crystal & space group & theory & ω_p,min [eV] \\
\hline
trigonal YCr18Co3Pd & P3m1, no. 156 & ML-DFT-r2SCAN & 0.92 \\
rhombohedral V7Ga6 & R-3m, no. 166 & ML-DFT-r2SCAN & 1.53 \\
YSc5Se6 & C2/m & ML-DFT-r2SCAN & 4.97 \\
Fe5NbO12 & C2/m & ML-r2SCAN+U & 0.45 \\
rhombohedral Ta2TiV5C5 & R-3m, no. 166 & ML-DFT-r2SCAN & 3.17 \\
monoclinic Mg13Ti5O12N6 & C2/m, no. 12 & ML-DFT-r2SCAN & 0.25 \\
monoclinic Sr2YHfAs4 & P2/m, no. 10 & ML-r2SCAN+rVV10 & 2.29 \\
monoclinic MgZr9In3Ni6Ir & C2/m, no. 12 & ML-DFT-r2SCAN & 1.49 \\